Neural-network predictions for possibly hypothetical materials

At the ML-HSE06 level, In4Po4Au6S12O47 (Pmma) shows a clamped-ion dielectric permittivity ε(∞) of 3.50.
According to ML-r²SCAN+U and HSE06, nickel fluoride (P4_2/mnm) has a clamped-ion dielectric permittivity ε(∞) of 2.43.
According to ML-r²SCAN+rVV10 and HSE06, Pb3PdCa3Sr3Br21 (P-1) has a clamped-ion dielectric permittivity ε(∞) of 4.07.
At the ML-r²SCAN and r²SCAN+rVV10 level, rubidium hydride (Fm-3m) shows a clamped-ion dielectric permittivity ε(∞) of 2.61.
At the ML-HSE06 level, hexagonal potassium antimonide shows a clamped-ion dielectric permittivity ε(∞) of 5.78.
According to ML-HSE06, FeZr3F15 (R-3c) has a clamped-ion dielectric permittivity ε(∞) of 2.62.
According to ML-PBE0, RbAsO3 (C2/m) has a clamped-ion dielectric permittivity ε(∞) of 2.58.
At the ML-r²SCAN and r²SCAN+rVV10 level, TaSeO5 (P1) shows a clamped-ion dielectric permittivity ε(∞) of 3.74.
At the ML-HSE06 level, Sc2VTe4 (Cm) shows a clamped-ion dielectric permittivity ε(∞) of 10.7.
At the ML-r2SCAN level, LuB3O6 (P6_3/m) shows a clamped-ion dielectric permittivity ε(∞) of 2.68.
According to ML-r2SCAN, GaLiN (P-3m1) has a clamped-ion dielectric permittivity ε(∞) of 6.45.
According to ML-HSE06, Gd2W3O12 (I41md) has a clamped-ion dielectric permittivity ε(∞) of 2.74.
At the ML-r2SCAN level, W3Sc2Sr6O18 (R-3m) shows a clamped-ion dielectric permittivity ε(∞) of 4.49.
At the ML-r2SCAN level, Zn5O4Br2 (Pmn21) shows an electronic dielectric permittivity εel (r2SCAN meta-GGA) of 3.99.
At the ML-HSE06 level, K2Tl2P2S6 (C2/m) shows a clamped-ion dielectric permittivity ε(∞) of 4.72.
At the ML-r2SCAN level, Sn3SrNaF13 (P-6m2) shows a clamped-ion dielectric permittivity ε(∞) of 2.30.
According to ML-HSE06, Sc2Mg2YLaO8 (Imma) has a clamped-ion dielectric permittivity ε(∞) of 3.71.
According to ML-HSE06, Mo2Ba3O8 (C2/c) has a clamped-ion dielectric permittivity ε(∞) of 3.71.
According to ML-r²SCAN+U and HSE06, Ca2CoNbO6 (P21/m) has a clamped-ion dielectric permittivity ε(∞) of 5.23.
At the ML-HSE06 level, PtRb2O2 (Immm) shows a clamped-ion dielectric permittivity ε(∞) of 3.80.
According to ML-HSE06, In2Ga4O9 (P-3c1) has a clamped-ion dielectric permittivity ε(∞) of 4.00.
According to ML-r2SCAN, TaBi3O7 (C222_1) has an electronic dielectric permittivity εel (r2SCAN meta-GGA) of 6.05.
At the ML-r2SCAN level, silver fluoride (P6_3/mmc) shows an electronic dielectric permittivity εel (r2SCAN meta-GGA) of 4.16.
At the ML-r2SCAN level, Na2MgNpSe3S (R3c) shows a clamped-ion dielectric permittivity ε(∞) of 5.94.